Approximate values: calculated results with some random noise added.

For a complex of C at the O position and the Ga self-interstitial (C_O–Ga_i) in monoclinic Ga2O3 (remark: C_O–Ga_i(+7) may not be converged), the binding energy (positive if they attract) (C_O(+4) + Ga_i(+3) → C_O–Ga_i(+7)) expected from approximate HSE06 is -2.67 eV.
This section concerns a complex of Cl at the O position and a H interstitial defect (Cl_O–H_i) in monoclinic O2Zr, whose binding energy (positive if they attract) (Cl_O(0) + H_i(-1) → Cl_O–H_i(-1)) in approximate PBE0 is 0.37 eV.
For the binding energy (positive if they attract) (F_O(+1) + v_O(0) → F_O–v_O(+1)) of F on O's site next to a vacancy of O in rhombohedral LaAlO3 (R-3c), approximate r2SCAN yields -0.1 eV.
Density functional theory with approximate HSE06 puts the binding energy (positive if they attract) (N_O(+1) + H_i(+1) → N_O–H_i(+2)) for a complex of N at the O position and a H interstitial defect (N_O–H_i) in hexagonal La2O3 (P-3m1, #164) (remark: the host may rearrange around N_O–H_i(+2); the host may rearrange around N_O(+1)) at 0.66 eV.
Result for O on F's site next to a vacancy of F in CaF2 (Fm-3m) (remark: the host may rearrange around O_F–v_F(+2); the host may rearrange around O_F(+2)), approximate HSE06 level, binding energy (positive if they attract) (Fermi level at the host's own trapped hole's level): -0.9 eV.
For the binding energy (positive if they attract) (Mg_Si(-2) + v_N(-1) → Mg_Si–v_N(-3)) for a complex of Mg at the Si position and the N vacancy (Mg_Si–V_N) in beta-N4Si3, the approximate PBE0 value is -0.54 eV.
Approximate r2SCAN predicts the binding energy (positive if they attract) (S_C(+1) + C_i(-1) → S_C–C_i(0)) for a complex of S at the C position and the C self-interstitial (S_C–C_i) in 4H-CSi (remark: S_C–C_i(0) has rearranged away from the named sites) to be about 2.56 eV.
